Wherever a method is named below, the value is a machine-learned estimate of what it would give, not a calculation or measurement. Some random noise has been added.

We consider a single bismuth atom replacing Se adjacent to one magnesium atom in place of a host Mo atom in monolayer MoSe₂, for which the ML-predicted HSE binding energy (energy released when two neutral defects form a neutral pair) is 1.2 eV.
Entry for yttrium at a site normally held by W as a nearest neighbour of a single zinc adatom in monolayer WS₂: ML-predicted HSE binding energy (energy released when two neutral defects form a neutral pair) = 2.2 eV.
The pairing energy for neutral pair from neutral constituents (positive means attraction) for Ru_{i}-Si_{S} in 2H-WS2, according to ML-predicted HSE, is about 2.4 eV.
The relaxed adhesion energy (work per area to split the interface, minimized over which surface keeps the impurity) that ML-predicted r2SCAN+rVV10 assigns to the interface between Bi(0001) and TaN(101̄0) (tungsten carbide structure) containing 4.9e14 atoms/cm² of fluorine (remark: this method has passed no lab check, and failed one on pairs that react) is 0.3 J/m2.
Estimated film-substrate work of separation (including relaxation, with the impurity remaining on the surface where it is more stable) for Mo(110) deposited over sulfur at an areal density of 9.1 nm^-2 on V-terminated SrVO₃(001) (cubic perovskite structure) (remark: this method has passed no lab check, and failed one on pairs that react) (ML-predicted r2SCAN+rVV10): 0.7 J/m2.
For the defect-pair binding energy (all species neutral, positive for attraction) for beryllium at a site normally held by Mo with antimony substituting for S as its nearest neighbour in monolayer MoS₂, the ML-predicted HSE value is about 1.12 eV.
Our ML-predicted r²SCAN estimate of the segregation energy (minimum dopant energy over interface sites minus its energy within the semiconductor) for the Ba/Si(100) interface with a single nitrogen atom replacing Si (remark: an idealized interface) is about -1.7 eV.
The ML-predicted HSE prediction for the binding energy (drop in energy from two distant neutral defects to one neutral pair) of one silicon atom in place of a host Mo atom with a single aluminum adatom as its nearest neighbour in monolayer MoTe₂ is 2.88 eV.
Result for a single tellurium atom replacing Si at the interface of Si(110) with an overlayer of V₃Si (remark: an idealized interface), ML-predicted r²SCAN level, interfacial dopant segregation energy: -2.14 eV.
Question: For the sodium interstitial at the a-Sc₀.₈Y₀.₂O₁.₅/Si(100) interface (remark: an idealized interface; a learned potential made the glass), what is the segregation energy (energy change on moving the dopant from inside the semiconductor to its most stable interface site) in ML-predicted r²SCAN? Answer: -3.3 eV.
Turning to La on B's site next to interstitial Cu in h-BN (P63/mmc), the ML-predicted HSE complex binding energy (neutral pair from neutral constituents, > 0 is attractive) amounts to about 2.4 eV.
The ML-predicted r²SCAN functional places the segregation energy per dopant atom for nitrogen on a host lattice site at the boundary between Si(110) and a film of VGe₂ (CrSi2 type) (remark: an idealized interface) at -1.8 eV.
For the segregation energy (dopant energy at the best interface site minus that inside the semiconductor) of interstitial gold at the plane of contact between ScSi (CrB type) and Ge(110) (remark: an idealized interface), ML-predicted r²SCAN yields -2.7 eV.
We consider a single silver interstitial trapped by a vacant site bordered by three N in substitutional positions in diamond-cubic Ge (Fd-3m) (remark: all defects neutral), for which the ML-predicted HSE interstitial trapping energy is 3.05 eV.
Within the ML-predicted HSE approximation, the stepwise interstitial binding energy for the defect in diamond-cubic Ge (Fd-3m) made by adding the oxygen interstitial to a vacant site bordered by three Se in substitutional positions (remark: all defects neutral) takes the value about 0.3 eV.
Here the interfacial work of separation for O-terminated PtCoO₂(0001) (delafossite structure) coated with Ir(111), with 1.3e15 nitrogen atoms per square centimetre at the boundary (remark: not checked against measurements) is given by ML-predicted r²SCAN as 0.12 J/m2.
